Surrogate-model predictions

monoclinic hafnium(IV) oxide, complex of Ag replacing Hf and Se replacing O by ML-predicted DFT-HSE06 => binding energy Eb for Ag_Hf^{3-} + Se_O^{0} ⇌ (Ag_Hf–Se_O)^{3-} (> 0 is attractive) 1.01 eV